Surrogate-model predictions

Formula; Theory; Remark; Work of separation per unit area [J m⁻²]
P63/mmc C(0001) with a P63/mcm Y5Si3(0001) overlayer; estimated r2SCAN+rVV10; -; 1.03
C2/c Cu6Sn5(001) with a Pm-3m Cu3Au(100) overlayer; estimated r2SCAN+rVV10; -; 2.63
I4/mmm NbGa3(112) with an I4/mcm Ta5Si3(101) overlayer; estimated r2SCAN+rVV10; -; 3.55
Pm-3m SrTl(110) on P-43m Cu3TaS4(110); estimated r2SCAN+rVV10; this method failed a lab check: work of separation; 1.46
R-3 CaSnO3(10-14) with a P-3m1 HfSe2(0001) overlayer; estimated r2SCAN+rVV10; -; 0.36
R-3 CaPtF6(01-12) with a Fm-3m TiN(100) overlayer; estimated r2SCAN+rVV10; this method failed a lab check: work of separation; 1.85
Cmcm SrSn(111) with a Pm-3m MgPd(110) overlayer; estimated r2SCAN+rVV10; -; 1.45
I-42m V3S(110) with a Pnnm Pd2B(010) overlayer; estimated r2SCAN+rVV10; -; 2.81